| Formula | Functional | Remark | Interface separation energy [J m⁻²] |
|---|---|---|---|
| BaNbO3(100) (Pm-3m)/MgPdF6(01-12) (R-3) junction | ML-r²SCAN+rVV10 | this method failed a lab check | 4.14 |
| CuAu3(110) (Pm-3m)/PtS2(0001) (P-3m1) junction | ML-r²SCAN+rVV10 | this method failed a lab check | 1.17 |
| Mo2GaC(0001) (P6_3/mmc)/YSi2(001) (I4_1/amd) junction | ML-r²SCAN+rVV10 | this method failed a lab check | 4.38 |
| Hf2Si(101) (I4/mcm)/CdTe(100) (F-43m) junction | ML-r²SCAN+rVV10 | this method failed a lab check | 1.78 |
| Rb2O(110) (Fm-3m)/Cu(110) (Fm-3m) junction, fit 4 | ML-r²SCAN+rVV10 | this method failed a lab check | 1.45 |
| ZnSe(100) (F-43m)/ZnGa2O4(100) (Fd-3m) junction | ML-r²SCAN+rVV10 | this method failed a lab check | 1.90 |
| Ru(10-10) (P6_3/mmc)/MoS2(0001) (P6_3/mmc) junction | ML-r²SCAN+rVV10 | this method failed a lab check | 1.69 |
| Ba2ZnAs2(010) (Ibam)/MgB9N(10-11) (R-3m) junction | ML-r²SCAN+rVV10 | this method failed a lab check | 1.52 |
| ErSb(100) (Fm-3m)/RuP2(101) (Pnnm) junction | ML-r²SCAN+rVV10 | this method failed a lab check | 1.80 |
| HgI2(001) (P4_2/nmc)/SnS(100) (Pnma) junction | ML-r²SCAN+rVV10 | this method failed a lab check | 0.24 |
| ZrSi2(010) (Cmcm)/NbN(100) (Fm-3m) junction | ML-r²SCAN+rVV10 | this method failed a lab check | 2.46 |
| I4/mmm Na2HgO2(001) on I-42d AgGaS2(110) | ML-r²SCAN+rVV10 | this method failed a lab check | 0.35 |
| Ir(110) (Fm-3m)/HfS2(0001) (P-3m1) junction | ML-r²SCAN+rVV10 | this method failed a lab check | 1.60 |
| Fm-3m TiN(100) on I4/mcm CuAl2(110) | ML-r²SCAN+rVV10 | this method failed a lab check | 1.46 |
| Sr2Nb5O9(001) (P4/mmm)/TiAlN2(001) (P4/mmm) [rock salt (100)] junction | ML-r²SCAN+rVV10 | this method failed a lab check | 2.82 |
| AlGaN2(100) (Pmc2_1) [wurtzite (11-20)]/Ca2SnO4(010) (Pbam) junction | ML-r²SCAN+rVV10 | this method failed a lab check | 2.52 |
| P42/mnm ZnF2(101) on P63/mmc Tb(0001) | ML-r²SCAN+rVV10 | this method failed a lab check | 3.46 |
| LaNi2(100) (Fd-3m)/Cs2ZrCl6(100) (Fm-3m) junction | ML-r²SCAN+rVV10 | this method failed a lab check | 0.36 |
| Fm-3m CaS(100) on Fm-3m BaS(100) | ML-r²SCAN+rVV10 | this method failed a lab check | 0.56 |
| Nb2Se(100) (C2/m)/GeAsSe(001) (Pnna) junction | ML-r²SCAN+rVV10 | this method failed a lab check | 0.89 |
| IrO2(100) (P4_2/mnm)/ZrTe3(10-1) (P2_1/m) junction, fit 4 | ML-r²SCAN+rVV10 | this method failed a lab check | 1.35 |
| TmOI(001) (P4/nmm)/Ru(0001) (P6_3/mmc) junction | ML-r²SCAN+rVV10 | this method failed a lab check | 0.75 |
| PbS(100) (Fm-3m)/LaGaO3(100) (Pnma) junction | ML-r²SCAN+rVV10 | this method failed a lab check | 0.69 |
| ZrSiO4(110) (I4_1/amd)/CdBr2(0001) (P6_3mc) [4H polytype] junction | ML-r²SCAN+rVV10 | this method failed a lab check | 0.21 |